Estimates only: a machine-learned model predicted what each named method would give, and no value below is a calculation or measurement. Some random noise has been added.

The entry for an interstitial Nb atom attached to the dopant-decorated vacancy Be3V in diamond-cubic Ge (Fd-3m) records the ML-estimated HSE06 interstitial detachment energy (cost of moving the added interstitial far from the cluster, all species neutral) as 1.5 eV.
Our ML-estimated HSE06 estimate of the binding energy of the complex for neutral defects (positive means attraction) for the Br-W pair (Br(Si)–W(Ge)) in zinc blende Si0.5Ge0.5 (ordered arrangement of the alloy atoms) is 1.4 eV.
Using ML-estimated HSE06, we find that the pairing energy (neutral defects, > 0 is attractive) for interstitial W adjacent to a Br substitutional on O (W$_\text{i}$–Br$_\text{O}$) in bixbyite indium sesquioxide (Ia-3, No. 206) is -0.96 eV.
We consider an interface between ZrPt₃ and SiGe(110) containing interstitial Li (remark: an idealized interface), for which the ML-estimated r2SCAN segregation energy (negative when the best interface site is more stable than a site inside the semiconductor) is -1.4 eV.
For one Na atom in an interstitial position held at the vacancy-centred Te2V cluster in Ge, the incremental binding energy (separate cluster and interstitial minus the combined complex, all neutral) at the ML-estimated HSE06 level of theory is about 1.3 eV.
For the (V_W–Ag_i) defect complex in 2H-WSe2 (P6_3/mmc), the complex binding energy (neutral defects, positive if bound) at the ML-estimated HSE06 level of theory is 1.95 eV.
Density functional theory with ML-estimated HSE06 puts the binding energy of the complex for neutral pair from neutral constituents (energy released on pairing) for the Sc_Ge-Pd_Ge complex in zincblende Si₀.₅Ge₀.₅ (F4̄3m, #216, an ordered alloy) at about 0.5 eV.
Property: association energy (isolated defects minus complex) for neutral pair from neutral constituents; system: zirconium replacing zinc complexed with tantalum replacing zinc (Zr_Zn–Ta_Zn) in ZnTe (zinc telluride); ML-estimated HSE06 value: 0.96 eV.
The value we adopt for the ML-estimated r2SCAN+rVV10 relaxed work of adhesion of a layer of Cd(0001) on a substrate of B-terminated aluminium diboride-structured ZrB₂(0001) with Cr at a dose of 1.3e15 cm^-2 sandwiched between them (remark: this method has passed no lab check, and failed one on pairs that react) is about 3.52 J/m2.
Our ML-estimated r2SCAN+rVV10 estimate of the separation energy per unit area (after relaxation, impurity kept on the side that minimizes the energy) for NiAl(110)/Sc-terminated aluminium diboride-structured ScB₂(112̄1) with 3.6e14 atoms/cm² of Zr between film and substrate (remark: this method has passed no lab check, and failed one on pairs that react) is 3.2 J/m2.
Next is the Ag(111)/ZrO₂(111) (baddeleyite type) boundary decorated with 0.43 ML of S (remark: this method failed a lab check: a work of adhesion's change between two substrates), where ML-estimated r2SCAN+rVV10 puts the relaxed work of adhesion at 0.4 J/m2.
If ML-estimated HSE06 is used for the complex formed by Cu replacing Ge and a H interstitial in zinc-blende Si0.5Ge0.5 (ordered mixed crystal), the resulting binding energy (positive if they attract) (between neutral defects) is 1.83 eV.
In this work, the association energy for neutral defects (positive if bound) for Al at the Ge position neighboring Cr at the Ge position in zinc-blende SiGe (F4̄3m, ordered alloy structure) at the ML-estimated HSE06 level is 0.3 eV.
As for Co occupying one W site immediately neighbouring Te substituting for S in WS₂ monolayer, the neutral-state binding energy with ML-estimated HSE06 comes out at 0.95 eV.
The ML-estimated r2SCAN value of the interface segregation energy (lowest-energy interface site minus semiconductor bulk site) for the ErSi/Ge(110) interface with substitutional Si on the Ge site (remark: an idealized interface) is 0.1 eV.
When a vacancy–W defect pair (V_Ge–W_Ge) in zinc blende Si₀.₅Ge₀.₅ (ordered alloy phase) is treated with ML-estimated HSE06, the pair binding energy (neutral defects, isolated defects minus complex) is about 2.0 eV.
The entry for the complex formed by Cd at the Si position and Sr at the Ge position in zinc-blende Si₀.₅Ge₀.₅ (modeled as an ordered alloy) records the ML-estimated HSE06 binding energy for neutral defects (> 0 is attractive) as 1.9 eV.
Within the ML-estimated r2SCAN approximation, the energy of segregation (dopant at the optimal interface site minus dopant in the semiconductor) for an interface between a-Ta₀.₉Nb₀.₁O₂.₅ and Si(100) containing an extra Zn atom between lattice sites (remark: an idealized interface; a learned potential made the glass) takes the value about -0.9 eV.
